Estimates, from a fitted model

For each compound: ML-estimated band gap [electron volts]; ML-estimated formation enthalpy [eV/at.]; ML-estimated hardness [GPa]
Mn0.02Fe0.98Se, 0.9, -0.35, 1.9
BaLaPO, 1.5, -2.42, 4.1
Al₀.₁Ga₁.₉O₃, 5.1, -2.32, 14
Tb4Sn3S11.2O0.8, 1.8, -1.56, 3.5
Al₂.₈₈In₀.₁₂SbP₂, 1.8, -0.55, 5.7
RbTbO₂, 5.0, -2.99, 4.2
Tl0.15Cs0.85Gd2Ag3Te5, 1.1, -0.97, 1.3
Hg₃As₀.₉₆P₀.₀₄Se₄Br, 2.1, -0.28, 0.9